{"formula": "amorphous Mo66La18Sr16 oxide", "xc": "ML-DFT-r2SCAN", "remark": "a learned potential made the glass", "static dielectric constant": 13.6}
{"formula": "melt-quenched amorphous Si0.49Al0.37Zr0.14O1.343N0.315", "xc": "ML-DFT-r2SCAN", "remark": "a learned potential made the glass", "static dielectric constant": 8.3}
{"formula": "melt-quenched amorphous Si57N43 (2.569 g/cm3)", "xc": "ML-DFT-r2SCAN", "remark": "a learned potential made the glass", "static dielectric constant": 11.0}
{"formula": "melt-quenched amorphous Ge30As13Te38Se19", "xc": "ML-DFT-r2SCAN", "remark": "a learned potential made the glass", "static dielectric constant": 18.5}
{"formula": "melt-quenched amorphous Si0.72B0.13Al0.1Y0.05O1.029N0.554", "xc": "ML-DFT-r2SCAN", "remark": "a learned potential made the glass", "static dielectric constant": 6.19}
{"formula": "melt-quenched amorphous 83TeO2·17La2O3", "xc": "ML-DFT-r2SCAN", "remark": "a learned potential made the glass", "static dielectric constant": 18.3}
{"formula": "melt-quenched amorphous La0.51Hf0.49O0.698N0.698", "xc": "ML-DFT-r2SCAN", "remark": "a learned potential made the glass", "static dielectric constant": 25.3}
{"formula": "melt-quenched amorphous Ge12Te29S59", "xc": "ML-DFT-r2SCAN", "remark": "a learned potential made the glass", "static dielectric constant": 12.2}
{"formula": "melt-quenched amorphous 64.7SiO2·17.6Ta2O5·17.6HfO2", "xc": "ML-DFT-r2SCAN", "remark": "a learned potential made the glass", "static dielectric constant": 7.9}
{"formula": "melt-quenched amorphous 37Ga2O3·49.3SnO2·13.7ZnO", "xc": "ML-DFT-r2SCAN", "remark": "a learned potential made the glass", "static dielectric constant": 13.1}
{"formula": "melt-quenched amorphous 83.7HfO2·12.2Al2O3·4.1Ta2O5", "xc": "ML-DFT-r2SCAN", "remark": "a learned potential made the glass", "static dielectric constant": 17.3}
{"formula": "melt-quenched amorphous Ge32Te21S47", "xc": "ML-DFT-r2SCAN", "remark": "a learned potential made the glass", "static dielectric constant": 9.9}
{"formula": "melt-quenched amorphous 88.3HfO2·11.7Nb2O5", "xc": "ML-DFT-r2SCAN", "remark": "a learned potential made the glass", "static dielectric constant": 20.2}
{"formula": "amorphous Ge30As18Ga3S49", "xc": "ML-DFT-r2SCAN", "remark": "a learned potential made the glass", "static dielectric constant": 11.6}
{"formula": "amorphous Nb35B17Se48", "xc": "ML-DFT-r2SCAN", "remark": "a learned potential made the glass", "static dielectric constant": 15.5}
{"formula": "amorphous Sb41Ga25Zn17Te17 oxide", "xc": "ML-DFT-r2SCAN", "remark": "a learned potential made the glass", "static dielectric constant": 14.1}
{"formula": "melt-quenched amorphous 54.2SnO2·34.4MgO·4.2Ga2O3·7.3TeO2", "xc": "ML-DFT-r2SCAN", "remark": "a learned potential made the glass", "static dielectric constant": 13.5}
{"formula": "melt-quenched amorphous 70Nb2O5·30Ta2O5", "xc": "ML-DFT-r2SCAN", "remark": "a learned potential made the glass", "static dielectric constant": 22.7}
{"formula": "melt-quenched amorphous 38.7Al2O3·22.6Y2O3·38.7HfO2", "xc": "ML-DFT-r2SCAN", "remark": "a learned potential made the glass", "static dielectric constant": 14.1}
{"formula": "melt-quenched amorphous Zr0.72Mg0.28O0.842N0.585", "xc": "ML-DFT-r2SCAN", "remark": "a learned potential made the glass", "static dielectric constant": 24.5}
{"formula": "melt-quenched amorphous 84ZrO2·10SrO·6SiO2", "xc": "ML-DFT-r2SCAN", "remark": "a learned potential made the glass", "static dielectric constant": 21.0}
{"formula": "melt-quenched amorphous 56.8BaO·29.5TiO2·13.6Ta2O5", "xc": "ML-DFT-r2SCAN", "remark": "a learned potential made the glass", "static dielectric constant": 15.0}
{"formula": "melt-quenched amorphous Sn4Ge15S81", "xc": "ML-DFT-r2SCAN", "remark": "a learned potential made the glass", "static dielectric constant": 5.88}
{"formula": "melt-quenched amorphous Sb31S69", "xc": "ML-DFT-r2SCAN", "remark": "a learned potential made the glass", "static dielectric constant": 16.6}
{"formula": "amorphous Hf61Si39 oxynitride with 50% N", "xc": "ML-DFT-r2SCAN", "remark": "a learned potential made the glass", "static dielectric constant": 16.6}
{"formula": "amorphous In60Ba33Zn7 oxide", "xc": "ML-DFT-r2SCAN", "remark": "a learned potential made the glass", "static dielectric constant": 14.9}
{"formula": "melt-quenched amorphous 78Al2O3·22Ta2O5", "xc": "ML-DFT-r2SCAN", "remark": "a learned potential made the glass", "static dielectric constant": 10.7}
{"formula": "amorphous Si63Fe31Ca6 oxide", "xc": "ML-DFT-r2SCAN", "remark": "a learned potential made the glass", "static dielectric constant": 6.09}
{"formula": "melt-quenched amorphous 54.9SiO2·14Bi2O3·23.2TiO2·7.9La2O3", "xc": "ML-DFT-r2SCAN", "remark": "a learned potential made the glass", "static dielectric constant": 13.8}
{"formula": "melt-quenched amorphous 86.3Ta2O5·9.8La2O3·3.9SiO2", "xc": "ML-DFT-r2SCAN", "remark": "a learned potential made the glass", "static dielectric constant": 18.9}
{"formula": "amorphous In75Ga17Zr8 oxide", "xc": "ML-DFT-r2SCAN", "remark": "a learned potential made the glass", "static dielectric constant": 16.2}
{"formula": "amorphous Ti77P18Al5 oxide", "xc": "ML-DFT-r2SCAN", "remark": "a learned potential made the glass", "static dielectric constant": 20.1}